Task: estimate the ML-r2SCAN+rVV10 result for C6H6HgCuMgO3 (P-1).
Answer: elastic constant (C66) 11 GPa

Task: estimate the ML-r2SCAN meta-GGA result for GaYSrSi (No. 38).
Answer: elastic constant (C66) 54 GPa

Q: What does ML-r2SCAN+U give for Zn$_{4}$Mg$_{3}$O$_{7}$ (No. 71)?
A: The elastic constant (C66) is 111 GPa.

Q: What does ML-r2SCAN meta-GGA give for orthorhombic Sm2PbS5 (Pbam, #55)?
A: The elastic constant (C66) is 40 GPa.

Q: What does ML-r2SCAN meta-GGA give for Zr$_{3}$SrCS$_{5}$ (No. 10)?
A: The elastic constant (C66) is 42 GPa.

Task: estimate the ML-r2SCAN meta-GGA result for Ru$_{9}$CrMn$_{2}$ (No. 123).
Answer: elastic constant (C66) 179 GPa

Q: What does ML-r2SCAN+rVV10 and r2SCAN give for Ge7Mg16 (C2)?
A: The elastic constant (C66) is 37 GPa.

Q: What does ML-r2SCAN meta-GGA give for Ni$_{9}$FeAl$_{2}$Sc$_{2}$ (No. 15)?
A: The elastic constant (C66) is 79 GPa.

Q: What does ML-r2SCAN meta-GGA give for Au$_{3}$CuMg$_{3}$ (No. 44)?
A: The elastic constant (C66) is 44 GPa.

Q: What does ML-r2SCAN meta-GGA give for La6Mg3Fe2Si12 (P4/nmm)?
A: The elastic constant (C66) is 62 GPa.

Q: What does ML-r2SCAN meta-GGA give for Zr$_{4}$O (No. 47)?
A: The elastic constant (C66) is 67 GPa.

Q: What does ML-r2SCAN meta-GGA give for Ag$_{3}$Y$_{7}$N$_{2}$ (No. 65)?
A: The elastic constant (C66) is 41 GPa.